A fitted model's guesses for materials that may not exist (not first-principles results).

Zr5Si3–F-terminated diamond(110) interface by ML-r2SCAN => specific interfacial energy -3.6 J/m^2
EuH5N2O7Si4Te [P2_1/c] by ML-r²SCAN+rVV10 => predicted band-gap energy 0.1 eV
MgO5SnSr2 [Cmc2_1], (010)-oriented surface, from the bulk band edges by ML-r2SCAN => ionization energy 6.4 eV
SrGaGe2 [Cmcm] by ML-r2SCAN => B0 52 GPa
CaF22SrTi4 [Ama2] by ML-GW (G0W0 from HSE06) => predicted band-gap energy 8.1 eV
LaScO3/Ba0.5Sr0.5TiO3 heterojunction (substrate: Ba0.5Sr0.5Sn0.5Ge0.5O3(001)) by an ML model of a dielectric-dependent hybrid + spin-orbit coupling (remark: this method failed a lab check) => valence band offset of LaScO3 with respect to Ba0.5Sr0.5TiO3 -0.3 eV
F-43m BeS(110)/Pna2_1 CdP2(100) heterostructure by ML-r²SCAN+rVV10 with HSE06 band edges => valence band offset of BeS with respect to CdP2 -1.6 eV
HKMoO4 [F222], 300 K by ML-r²SCAN+U => lattice thermal conductivity κl in the absence of isotopic disorder 1.0 W/mK
BiErTe3 [R3m] by ML-r²SCAN+rVV10 => mh* 0.5 m_0
CeZn3 [Cmcm], (011)-oriented surface by ML-r²SCAN+rVV10 => surface energy γ 1.3 J/m^2
Zr(0001)/lithiophosphate-structured Li3PO4(110) stack by ML-r²SCAN+rVV10 with HSE06 band edges => ΦBn 3.4 eV
As2DyIn2Li3P2 [P2], C dopant on a P site by ML-r²SCAN with HSE06 band edges (remark: further charges may be stable; 4f levels left out) => acceptor ionization energy (0/-) 0.0 eV